Estimates from a network trained on simulations for known or invented materials

Q: What does ML-r2SCAN give for Zn2P2O7 (C2/c)?
A: The me* is 0.45 m_0.

Task: estimate the ML-r2SCAN result for AcTcSbSe3O3 (P312).
Answer: me* 1.79 m_0

Q: What does ML-r2SCAN give for HfO(SO4) (C2/c)?
A: The me* is 2.07 m_0.

Q: What does ML-r2SCAN give for Ba2VRhO6 (C2/m)?
A: The me* is 2.16 m_0.

Task: estimate the ML-r²SCAN+U result for Sr2BaO3 (Immm).
Answer: me* 0.53 m_0

Q: What does ML-r2SCAN give for Rb2HPO3 (P1)?
A: The me* is 0.89 m_0.

Q: What does ML-r2SCAN give for Ba2H3I (P-3m1)?
A: The me* is 0.58 m_0.

Q: What does ML-r²SCAN+U give for W2Mn5Li2O2F20 (P63/mmc)?
A: The me* is 15.5 m_0.

Task: estimate the ML-r²SCAN+U+rVV10 result for MnCs2Cl5 (I4mm).
Answer: me* 4.6 m_0

Q: What does ML-r2SCAN give for Cd2Zn5Be2Se7S2 (P21)?
A: The me* is 0.179 m_0.

Task: estimate the ML-r2SCAN result for LaSrON (Pmma).
Answer: me* 0.52 m_0

Q: What does ML-r2SCAN give for Ag20P4S16Br7Cl (P-1)?
A: The me* is 0.32 m_0.